formula & method & remark & result \\
\hline
orthorhombic Sb$_2$Se$_3$ (100) covered by hexagonal MgTe (10$\bar{1}$0) & ML-r2SCAN+rVV10 with HSE06 band edges & - & VBO (MgTe relative to Sb$_2$Se$_3$) -0.05 eV \\
tetragonal CuGaS$_2$ (110) covered by cubic ScN (100), coincidence cell 3 & ML-r2SCAN+rVV10 with HSE06 band edges & - & VBO (ScN relative to CuGaS$_2$) 0.12 eV \\
Pnma ThSe2(100) on Fm-3m K2SiF6(110) & ML-r2SCAN+rVV10 with HSE06 band edges & - & VBO (ThSe$_2$ relative to K$_2$SiF$_6$) 4.98 eV \\
polar orthorhombic ZrO$_2$ (100) covered by α-Bi$_2$Ti$_4$O$_{11}$ (100) & ML-r2SCAN+rVV10 with HSE06 band edges & - & VBO (Bi$_2$Ti$_4$O$_{11}$ relative to ZrO$_2$) 0.70 eV \\
Fm-3m Rb2TeCl6(110) on P63mc MgTe(11-20) & ML-r2SCAN+rVV10 with HSE06 band edges & - & VBO (Rb$_2$TeCl$_6$ relative to MgTe) -1.85 eV \\
cubic MgTe$_2$ (110) covered by tetragonal Bi$_2$O$_2$Se (103) & ML-r2SCAN+rVV10 with HSE06 band edges & - & VBO (Bi$_2$O$_2$Se relative to MgTe$_2$) -0.67 eV \\
cubic Cu$_3$NbSe$_4$ (100) covered by cubic PbS (100) & ML-r2SCAN+rVV10 with HSE06 band edges & - & VBO (PbS relative to Cu$_3$NbSe$_4$) 0.90 eV \\
orthorhombic InS (101) covered by hexagonal Sc$_2$O$_2$S (0001) & ML-r2SCAN+rVV10 with HSE06 band edges & - & VBO (Sc$_2$O$_2$S relative to InS) -0.76 eV \\
P42/mnm MgF2(100) on I-42d CuBSe2(110) & ML-r2SCAN+rVV10 with HSE06 band edges & - & VBO (MgF$_2$ relative to CuBSe$_2$) -6.11 eV \\
F-43m InP(110) on Pmn21 Cu2CdGeS4(110) & ML-r2SCAN+rVV10 with HSE06 band edges & - & VBO (InP relative to Cu$_2$CdGeS$_4$) 0.10 eV \\
I-42m Cu2HgSiTe4(001) on C2/m Gd3BiO3(100) & ML-r2SCAN+rVV10 with HSE06 band edges & 4f levels left out & VBO (Cu$_2$HgSiTe$_4$ relative to Gd$_3$BiO$_3$) -1.10 eV \\
rhombohedral Sr$_3$P$_2$O$_8$ (01$\bar{1}$2) covered by cubic Cu$_3$VS$_4$ (110), coincidence cell 2 & ML-r2SCAN+rVV10 with HSE06 band edges & - & VBO (Cu$_3$VS$_4$ relative to Sr$_3$P$_2$O$_8$) 2.90 eV \\
P4/nmm NaMgAs(001) on Pa-3 PtAs2(110) & ML-r2SCAN+rVV10 with HSE06 band edges & - & VBO (NaMgAs relative to PtAs$_2$) -0.09 eV \\
tetragonal KAgO (110) covered by trigonal CaMg$_2$Sb$_2$ (0001) & ML-r2SCAN+rVV10 with HSE06 band edges & - & VBO (CaMg$_2$Sb$_2$ relative to KAgO) 2.72 eV \\
cubic Mg$_2$Sn (111) covered by spinel ZnRh$_2$O$_4$ (100) & ML-r2SCAN+rVV10 with HSE06 band edges & - & VBO (ZnRh$_2$O$_4$ relative to Mg$_2$Sn) -1.49 eV \\
hexagonal WSe$_2$ (0001) covered by rhombohedral Sb$_2$TeSe$_2$ (0001) & ML-r2SCAN+rVV10 with HSE06 band edges & - & VBO (Sb$_2$TeSe$_2$ relative to WSe$_2$) 0.05 eV \\
monoclinic Cu$_2$SiS$_3$ (010) covered by bixbyite Tm$_2$O$_3$ (110) & ML-r2SCAN+rVV10 with HSE06 band edges & 4f levels left out & VBO (Tm$_2$O$_3$ relative to Cu$_2$SiS$_3$) -2.96 eV \\
defect chalcopyrite ZnAl$_2$Se$_4$ (100) covered by cubic ZnS (110) & ML-r2SCAN+rVV10 with HSE06 band edges & - & VBO (ZnS relative to ZnAl$_2$Se$_4$) 0.31 eV \\
orthorhombic GeSe (100) covered by hexagonal MgTe (11$\bar{2}$0) & ML-r2SCAN+rVV10 with HSE06 band edges & - & VBO (MgTe relative to GeSe) -0.89 eV \\
hexagonal ZnO (10$\bar{1}$0) covered by SiC (110) [F$\bar{4}$3m] & ML-r2SCAN+rVV10 with HSE06 band edges & - & VBO (SiC relative to ZnO) 1.50 eV \\
cubic GaSb (100) covered by rhombohedral RbHoO$_2$ (10$\bar{1}$4), coincidence cell 2 & ML-r2SCAN+rVV10 with HSE06 band edges & 4f levels left out & VBO (RbHoO$_2$ relative to GaSb) -3.13 eV \\
tetragonal Ba$_3$TiS$_5$ (001) covered by orthorhombic MgTi$_2$O$_5$ (001) & ML-r2SCAN+rVV10 with HSE06 band edges & - & VBO (MgTi$_2$O$_5$ relative to Ba$_3$TiS$_5$) -2.84 eV \\
P41212 SiO2(001) on Pnma LaInO3(110) & ML-r2SCAN+rVV10 with HSE06 band edges & - & VBO (SiO$_2$ relative to LaInO$_3$) -1.72 eV \\
hexagonal ZnO (11$\bar{2}$0) covered by cubic Ge (100) & ML-r2SCAN+rVV10 with HSE06 band edges & - & VBO (Ge relative to ZnO) 2.53 eV \\
R-3m RbLaO2(0001) on Pnma Sr2Sn(001) & ML-r2SCAN+rVV10 with HSE06 band edges & - & VBO (RbLaO$_2$ relative to Sr$_2$Sn) -0.77 eV \\
R-3m CdCN2(11-20) on Pn-3m Cu2O(111) & ML-r2SCAN+rVV10 with HSE06 band edges & - & VBO (CdCN$_2$ relative to Cu$_2$O) -0.84 eV \\
cubic BaO (100) covered by cubic Hg$_3$S$_2$Cl$_2$ (100) & ML-r2SCAN+rVV10 with HSE06 band edges & - & VBO (Hg$_3$S$_2$Cl$_2$ relative to BaO) -1.21 eV \\
C2/c SrSiO3(11-1) on P63mc ZnO(10-10) & ML-r2SCAN+rVV10 with HSE06 band edges & - & VBO (SrSiO$_3$ relative to ZnO) -1.46 eV \\
chalcopyrite AgAlTe$_2$ (101) covered by orthorhombic Gd$_3$NbO$_7$ (100) & ML-r2SCAN+rVV10 with HSE06 band edges & 4f levels left out & VBO (Gd$_3$NbO$_7$ relative to AgAlTe$_2$) -2.75 eV \\
cubic SrTe (100) covered by orthorhombic Ag$_3$PSe$_4$ (010) & ML-r2SCAN+rVV10 with HSE06 band edges & - & VBO (Ag$_3$PSe$_4$ relative to SrTe) -0.38 eV \\
α-SrTa$_2$O$_6$ (101) covered by monoclinic ZrO$_2$ (111) & ML-r2SCAN+rVV10 with HSE06 band edges & - & VBO (ZrO$_2$ relative to SrTa$_2$O$_6$) -0.20 eV \\
low-BaSi$_2$O$_5$ (100) covered by rhombohedral CuAlO$_2$ (01$\bar{1}$2) & ML-r2SCAN+rVV10 with HSE06 band edges & - & VBO (CuAlO$_2$ relative to BaSi$_2$O$_5$) 1.85 eV \\